Calculated results with some random noise added

Crystal	Case	Theory	Binding energy with the Fermi level at mid-gap [eV]
ferroelectric orthorhombic HfO2	Y in place of one Hf atom beside Mg replacing a Hf atom	approximate HSE06	-0.27